crystal & symmetry & system & theory & remark & trap level Et − Ev (1+/0) [eV] \\
\hline
LaCuS2 & P21/c & Zn on La's site & ML-DD-RSH-CAM & further charges may be stable & 0.29 \\
gallium mononitride & P63mc, hexagonal & H at an interstitial site & ML-DD-RSH-CAM & further charges may be stable & 3.40 \\
AgAl3As2Te2 & P-4m2 & Sr on Ag's site & ML-HSE06 hybrid DFT & further charges may be stable & 1.50 \\
yttrium(III) fluoride & P63/m, hexagonal & Li at an interstitial site & ML-r2SCAN with HSE06 band edges & further charges may be stable & 8.62 \\
zinc monosulfide & F-43m, cubic & Al incorporated on the Zn sublattice & ML-HSE06 hybrid DFT & further charges may be stable & 3.39 \\
hafnium(IV) sulfide & R-3m, rhombohedral & In incorporated on the Hf sublattice & ML-HSE06 hybrid DFT & further charges may be stable & 0.17 \\
magnesium orthogermanate & Imma, orthorhombic & antisite O on the Ge sublattice & ML-DD-RSH-CAM & further charges may be stable & 2.58 \\
Al2Ga6Ge3N12 & R-3 & In on Al's site & ML-r2SCAN with HSE06 band edges & further charges may be stable & 0.15 \\
Cs4H10Mg3 & Cmce, orthorhombic & Al incorporated on the Mg sublattice & ML-HSE06 hybrid DFT & further charges may be stable & 3.80 \\
cubic perovskite strontium metasilicate & - & La incorporated on the Sr sublattice & ML-r2SCAN with HSE06 band edges & further charges may be stable & 4.79 \\
Mg3BeSe4 & P-43m & Br on Se's site & ML-HSE06 hybrid DFT & further charges may be stable & 3.60 \\
Ge4O12Sn3Ti & P1, triclinic & antisite Ti on the Sn sublattice & ML-DD-RSH-CAM & further charges may be stable & 2.37 \\
ordered inverse spinel dimagnesium titanate & - & Al incorporated on the O sublattice & ML-HSE06 hybrid DFT & further charges may be stable & 4.07 \\
ordered CuGaTe1.5S0.5 & C2, monoclinic & Si incorporated on the Ga sublattice & ML-r2SCAN+rVV10 with HSE06 band edges & further charges may be stable & 1.28 \\
KRbSe & Pnma, orthorhombic & Se monovacancy & ML-DD-RSH-CAM & further charges may be stable & 3.20 \\
beta-NaFeO2-type magnesium tin nitride & - & C incorporated on the N sublattice & ML-r2SCAN with HSE06 band edges & further charges may be stable & 0.61 \\